Learned estimates of DFT results for materials that may not exist (not first-principles results):

Compound & Space group & Case & Functional & Remark & Result \\
\hline
Re(0001) on TaSi2(10−11) (C40 structure) & - & - & ML-r2SCAN+rVV10 & this method failed a lab check & reversible work per unit area to separate the interface into two free surfaces 4.37 J m⁻² \\
a-Si–As–Se (25 at.% Si, 31 at.% As and 44 at.% Se) & - & - & ML-r2SCAN+D3 & a learned potential made the glass & estimated band gap E_g excluding band-tail states 1.92 eV \\
Y2ScCrSe6(010) slab & P21/c & from the bulk band edges & ML-DFT (r2SCAN) & - & ionization potential 5.71 eV \\
Ti2Ga/GaAs(001) interface & - & - & ML-DFT (r2SCAN) & - & specific interfacial energy 0.40 J m⁻² \\
PdCoO2(0001) [R-3m] on top of NdRhO3(100) [Pnma] & - & - & ML-r2SCAN+rVV10 with HSE06 band edges & this method failed a lab check; 4f levels left out & Schottky barrier height for electrons 1.22 eV \\
amorphous Ge26Ga9Se36Te29 & - & - & ML-r2SCAN+D3 & a learned potential made the glass & formation energy per atom (ΔE_f) -0.16 eV/atom \\
GeSbSe & P-1 & - & ML-DFT (r2SCAN) & - & optical permittivity ε_opt 11.5 \\
LiLa2VO6 & P-1 & - & ML-DFT (r2SCAN) & - & estimated bandgap energy 3.37 eV \\
Sn2BeTe3 & Cmc21 & - & ML-DFT (r2SCAN) & - & isotopically pure average lattice thermal conductivity at 300 K (r2SCAN, BTE) 1.59 W m-1 K-1 \\
CaPdGaSb2 & I4mm & - & ML-DFT (r2SCAN) & - & ΔE_f -0.57 eV/atom \\
a-Al2O3–crystalline IrMo interface & - & - & ML-DFT (r2SCAN) & a learned potential made the glass & work of separation with slabs frozen at the interface geometry 2.37 J m⁻² \\
YNbTi & P4/nmm & - & ML-DFT (r2SCAN) & - & Drude plasma frequency 3.15 eV \\
Mg2SiO4(010) [Pnma] on a Hf5Te4(110) [I4/m] substrate, lattice match 2 & - & - & ML-r2SCAN+rVV10 & this method failed a lab check & work per unit area to separate the interface into two free surfaces 1.12 J m⁻² \\
BaSr16Ca4Mg & C2/m & - & ML-DFT (r2SCAN) & - & ΔE_f 0.04 eV/atom \\
a-SiO2–InPt interface & - & - & ML-DFT (r2SCAN) & a learned potential made the glass; this method failed a lab check & Φ_m,eff 4.03 eV \\
a-In0.75Si0.22Nb0.03Ox & - & - & ML-r2SCAN+rVV10 & a learned potential made the glass & mass density (ρ) 5.87 g/cm³ \\
BeMnCr4Se8 & P2/c & - & ML-DFT (r2SCAN) & without LO-TO splitting & top zone-centre optical mode 398 1/cm \\
amorphous Mo–W–B alloy (78 at.% Mo, 6 at.% W and 16 at.% B) & - & - & ML-DFT (r2SCAN) & a learned potential made the glass & formation energy per atom (E_form) 0.18 eV/atom \\
Sn2MoWF12 & P-421m & - & ML-hybrid DFT (HSE06) & - & estimated bandgap energy 2.25 eV \\
Zn5Ga7 & C2/m & (111) surface & an ML model of the study of adsorption in HSE06 (starting from r2SCAN's structures) & - & CO adsorption energy (HSE06) -0.24 eV \\
Immm Rb2PtS2(011) on P63/mmc MoTe2(0001) & - & - & ML-r2SCAN+rVV10 with HSE06 band edges & - & valence-band edge of Rb2PtS2 above that of MoTe2 0.45 eV \\
GeSi2S6 & C2/c & - & ML-hybrid DFT (HSE06) & - & estimated bandgap energy 2.91 eV \\
BaSnF6(10-10) [R-3] on a FeP2(001) [Pnnm] substrate & - & - & ML-r2SCAN+rVV10 & this method failed a lab check & work per unit area to separate the interface into two free surfaces 0.69 J m⁻² \\
interface of Si0.4375Ge0.53125Sn0.03125 with Ge, coherently strained to (001)-oriented Si0.5Ge0.5 & - & - & ML-HSE06 + SOC & this method failed a lab check & valence-band edge of Si0.4375Ge0.53125Sn0.03125 above that of Ge -0.38 eV \\